Approximate values from a learned model for real and hypothetical materials:

- film of bct In(001) on monoclinic As$_2$Te$_3$(001): ML-r²SCAN+rVV10 with HSE06 band edges (remark: this method failed a lab check) Schottky barrier height for electrons 0.17 eV